Surrogate-model predictions

the Fm-3m PbTe(100)/Ia-3 Lu2O3(100) interface was studied in estimated r2SCAN+rVV10, where its work of separation equals 0.67 J/m². the P63/mmc Pm(0001)/Fm-3m Cs2GeF6(111) interface was studied in estimated r2SCAN+rVV10 (remark: this method failed a lab check: work of separation), where its work of separation equals 0.67 J/m². Pm-3m MgPd(110) on Pnma GeS(100) was studied in estimated r2SCAN+rVV10 (remark: this method failed a lab check: work of separation), where its work of separation equals 1.26 J/m². the Im-3m Ir3Ge7(110)/Pm-3m CoGa(110) interface was studied in estimated r2SCAN+rVV10, where its work of separation equals 2.77 J/m². Within estimated r2SCAN+rVV10, the P6/mmm TaB2(10-11)/C2/m BaBiO3(010) interface (remark: this method failed a lab check: work of separation) is found to have a work of separation of 2.5 J/m². Within estimated r2SCAN+rVV10, the P63/mmc Zr(10-10)/Pnma Ca2Ge(001) interface (remark: this method failed a lab check: work of separation) is found to have a work of separation of 1.75 J/m². the Pm-3m TiRu(110)/Pbcn Mo2C(101) interface was studied in estimated r2SCAN+rVV10, where its work of separation equals 4.5 J/m². Within estimated r2SCAN+rVV10, ZrN(110) (rock salt type) with an Al(001) overlayer (remark: this method has passed no lab check, and failed one on pairs that react) is found to have a work of separation of 2.98 J/m². TiSi(210) (FeB type) with a Tl(0001) overlayer was studied in estimated r2SCAN+rVV10 (remark: this method has passed no lab check, and failed one on pairs that react), where its work of separation equals 1.18 J/m². Within estimated r2SCAN+rVV10, the R-3m NiBr2(0001)/Pmc21 AlInN2(010) [wurtzite (10-10)] interface is found to have a work of separation of 0.41 J/m². the Cmc21 MoP2(111)/I4/mmm Bi2O2Se(101) interface was studied in estimated r2SCAN+rVV10 (remark: this method failed a lab check: work of separation), where its work of separation equals 0.79 J/m². Within estimated r2SCAN+rVV10, the Pm-3m KMgH3(110)/Pnma YScO3(100) interface is found to have a work of separation of 2.06 J/m². the Fd-3m LuRh2(110)/F-43m CdSe(110) interface was studied in estimated r2SCAN+rVV10 (remark: this method failed a lab check: work of separation), where its work of separation equals 1.89 J/m². the Cmcm ZrSi(001)/R-3 BaSnF6(01-12) interface was studied in estimated r2SCAN+rVV10 (remark: this method failed a lab check: work of separation), where its work of separation equals 1.71 J/m². the Cmcm Pd3S(110)/I4/m Ti5Te4(100) interface was studied in estimated r2SCAN+rVV10, where its work of separation equals 1.85 J/m². Fd-3m LaMg2(111) on R-3 MgPSe3(0001) was studied in estimated r2SCAN+rVV10 (remark: this method failed a lab check: work of separation), where its work of separation equals 2.33 J/m². Within estimated r2SCAN+rVV10, TaN-ended TaN(11−21) (ε-TaN structure) with an Ag(001) overlayer (remark: this method has passed no lab check, and failed one on pairs that react) is found to have a work of separation of 2 J/m². Fm-3m AcH2(111) on P4/mmm CuAu(101) was studied in estimated r2SCAN+rVV10, where its work of separation equals 2.08 J/m². Within estimated r2SCAN+rVV10, the P6/mmm TaB2(0001)/I4/mmm Pr2O2Te(103) interface (remark: this method failed a lab check: work of separation) is found to have a work of separation of 1.85 J/m². the Pnnm Ti2Se(100)/I41/amd Sn(101) interface was studied in estimated r2SCAN+rVV10, where its work of separation equals 2.36 J/m². Within estimated r2SCAN+rVV10, the Pm-3m ThTe(111)/Pnma SnSe(100) interface (remark: this method failed a lab check: work of separation) is found to have a work of separation of 1.62 J/m². the Pnnm Pd2B(010)/Pbcn W2C(101) interface was studied in estimated r2SCAN+rVV10, where its work of separation equals 3.47 J/m². the Fm-3m TaN(100)/Cmcm V2B3(111) interface was studied in estimated r2SCAN+rVV10, where its work of separation equals 2.87 J/m². Within estimated r2SCAN+rVV10, Y(0001) on Mg-ended MgB2(0001) (aluminium diboride structure) (remark: this method has passed no lab check, and failed one on pairs that react) is found to have a work of separation of 2.04 J/m². Within estimated r2SCAN+rVV10, the Immm Ti3B4(001)/P63/mmc Nb4AlC3(0001) interface is found to have a work of separation of 3.47 J/m². Within estimated r2SCAN+rVV10, the P63/mmc Ru(0001)/Pm-3m NdCd(100) interface is found to have a work of separation of 3.89 J/m². Within estimated r2SCAN+rVV10, Pd-ended PdCoO2(0001) (delafossite type) with a Cu(001) overlayer (remark: this method has passed no lab check, and failed one on pairs that react) is found to have a work of separation of 4.42 J/m². Within estimated r2SCAN+rVV10, the P63/mmc Ti2AlC(0001)/I-42d CuBSe2(110) interface (remark: this method failed a lab check: work of separation) is found to have a work of separation of 2.94 J/m². Within estimated r2SCAN+rVV10, the P4/mbm Hf3Si2(110)/Fm-3m Pd(111) interface is found to have a work of separation of 5.42 J/m². Within estimated r2SCAN+rVV10, the Pmc21 ScAlN2(100) [wurtzite (11-20)]/P-3m1 CaMg2Bi2(10-11) interface is found to have a work of separation of 0.97 J/m². Within estimated r2SCAN+rVV10, R-3m Sb(0001) on P6322 Ni3N(10-11) is found to have a work of separation of 2.55 J/m². Within estimated r2SCAN+rVV10, the R-3m HgIn(11-20)/Fd-3m MgCu2(111) interface is found to have a work of separation of 2 J/m².